According to ML-r²SCAN+rVV10, double-layer NiBr<sub>2</sub> (remark: this method failed a lab check) has a work of separation of 0.220 J/m².

At the ML-DFT (r2SCAN) level, GaPtRuNb [Cm, no. 8] shows an enthalpy of formation of -0.59 eV per atom.